Machine-learning estimates, not calculations

At the ML-estimated r2SCAN+rVV10 level, P6/mmm LaGa2(0001) on P63mc MoN(10-11) shows a work of separation W_sep of 2.89 J m⁻².
According to ML-estimated r2SCAN+rVV10, monoclinic Pt3Si(110) on a bcc Nb(110) substrate has a work of separation W_sep of 4.79 J m⁻².
According to ML-estimated r2SCAN+rVV10, β-MoTe2(001) on a phase III KNO3(11-20) substrate (remark: this method failed a lab check: work of separation) has a work of separation W_sep of 0.21 J m⁻².
According to ML-estimated r2SCAN+rVV10, Fm-3m Au(111) on R-3m NaLuS2(10-14) (remark: this method failed a lab check: work of separation) has a work of separation W_sep of 0.82 J m⁻².
At the ML-estimated r2SCAN+rVV10 level, NiAl(110) on ScPO4(100) (zircon structure) (remark: this method failed a lab check: a work of adhesion's change between two substrates) shows a work of separation W_sep of 0.54 J m⁻².
According to ML-estimated r2SCAN+rVV10, orthorhombic CaTi2O4(001) on a cubic SiC2N4(100) substrate (remark: this method failed a lab check: work of separation) has a work of separation W_sep of 2.01 J m⁻².
At the ML-estimated r2SCAN+rVV10 level, Fm-3m Rh2P(100) on Pm-3m Sc3InN(100) shows a work of separation W_sep of 4.2 J m⁻².
According to ML-estimated r2SCAN+rVV10, hexagonal LaZn5(0001) on a hexagonal LiPd(0001) substrate has a work of separation W_sep of 3.16 J m⁻².
At the ML-estimated r2SCAN+rVV10 level, hexagonal WB2(0001) on an orthorhombic BaCO3(100) substrate (remark: this method failed a lab check: work of separation) shows a work of separation W_sep of 1.14 J m⁻².
According to ML-estimated r2SCAN+rVV10, monoclinic CuAl(001) on a cubic CaS(100) substrate (remark: this method failed a lab check: work of separation) has a work of separation W_sep of 0.94 J m⁻².
At the ML-estimated r2SCAN+rVV10 level, rhombohedral AlF3(10-14) on a cubic BAs(110) substrate shows a work of separation W_sep of 0.72 J m⁻².
At the ML-estimated r2SCAN+rVV10 level, monoclinic ScAl3N4(010) [wurtzite (11-20)] on a perovskite GdScO3(110) substrate shows a work of separation W_sep of 2.56 J m⁻².
According to ML-estimated r2SCAN+rVV10, α-Ta(110) on a hexagonal Be(10-10) substrate has a work of separation W_sep of 4.84 J m⁻².
At the ML-estimated r2SCAN+rVV10 level, Cmcm CaAg(010) on P-3m1 Hf2N2S(0001) (remark: this method failed a lab check: work of separation) shows a work of separation W_sep of 1.22 J m⁻².
According to ML-estimated r2SCAN+rVV10, rhombohedral RbLaO2(0001) on a rhombohedral RbLuSe2(0001) substrate has a work of separation W_sep of 0.11 J m⁻².
At the ML-estimated r2SCAN+rVV10 level, bcc Cr(100) on a tetragonal Ta4N5(001) substrate shows a work of separation W_sep of 3.96 J m⁻².
At the ML-estimated r2SCAN+rVV10 level, Pm-3m LaB6(111) on P-3m1 MgAl2C2(0001) (remark: this method failed a lab check: work of separation) shows a work of separation W_sep of 1.15 J m⁻².
At the ML-estimated r2SCAN+rVV10 level, Pm-3m LaPd3(110) on Fm-3m Ag(100) shows a work of separation W_sep of 2.61 J m⁻².
According to ML-estimated r2SCAN+rVV10, cubic CoAl(110) on an orthorhombic Si2N2O(110) substrate (remark: this method failed a lab check: work of separation) has a work of separation W_sep of 1.93 J m⁻².
At the ML-estimated r2SCAN+rVV10 level, tetragonal TiAl(110) on a L10 NbIr(110) substrate shows a work of separation W_sep of 5.28 J m⁻².
At the ML-estimated r2SCAN+rVV10 level, TiO2(110) [P42/mnm] on a tetragonal CdZnTe2(100) [zincblende (110)] substrate shows a work of separation W_sep of 0.57 J m⁻².
At the ML-estimated r2SCAN+rVV10 level, Fm-3m Rh(110) on R-3m NaInS2(10-14) (remark: this method failed a lab check: work of separation) shows a work of separation W_sep of 2 J m⁻².
According to ML-estimated r2SCAN+rVV10, tetragonal VNi3(001) on a cubic Ge(111) substrate (remark: this method failed a lab check: work of separation) has a work of separation W_sep of 3.16 J m⁻².
At the ML-estimated r2SCAN+rVV10 level, cubic AuZn(110) on an antifluorite Li2O(111) substrate (remark: this method failed a lab check: work of separation) shows a work of separation W_sep of 0.8 J m⁻².